Estimates, from a fitted model

For each compound: ML-estimated melting temperature [K]; ML-estimated thermal conductivity [W/m·K]
Cd6MgTe2Se5 | 1339 1.7
Co3Cr | 1611 33
InPd3 (P63/mmc) | 1566 51
LaRb3F6 | 1217 1.2
Dy3Ni2Bi3As4 | 1376 9
OCl | 157 2.3
TlSn2I4.9Br0.1 | 580 0.32
SrAg2MgP2O8 | 1287 1.5
TaC0.8836Ni0.0564 | 3224 22
CaRbCl3 | 1032 1.6
Sn2MgCa2O7 (P-42_1m, no. 113) | 1902 2.7
NdBa | 1105 11
BaK2Mg(AsSe4)2 | 881 0.76
Pd17Gd2 | 1805 37
AgCdAs0.96Sb0.04S3 | 865 0.50
TlCl3 | 437 0.77
K3Zn2Co3Cl13 | 686 1.1
Nb8B11 | 3130 80
SnV5 | 1679 5.3
Cu7O | 1287 64
LaO4Br | 1126 1.8
Cu0.22Bi2Se2.82S0.18 | 936 0.59
In9Rh8Pr26 | 1078 1.6
CdB4 | 1770 14
MnRb3Cl5 | 819 1.0
PtI2 | 798 2.5
Li2GeS3 (Cmc21) | 1004 4.0
TeCl2 | 481 1.2
Co2Cr2Cs5I9Cl6 | 783 0.50
NdGa6 | 946 20
FeNdS3 (Pnma, no. 62) | 1508 1.6
Ba0.8K0.2SbO3 | 1593 2.2